Surrogate-model predictions

SrSnO<sub>3</sub> (001)/BaO (100) interface by ML-estimated r²SCAN+rVV10 → W<sub>sep</sub> 0.73 J/m²
VRh<sub>3</sub> (100)/YScO<sub>3</sub> (001) interface by ML-estimated r²SCAN+rVV10 (remark: this method failed a lab check: work of separation) → W<sub>sep</sub> 2.4 J/m²